compound  space group  method  cohesive energy [eV/atom]
ScGa2AlO6  C2/c, no. 15  ML-r²SCAN  5.86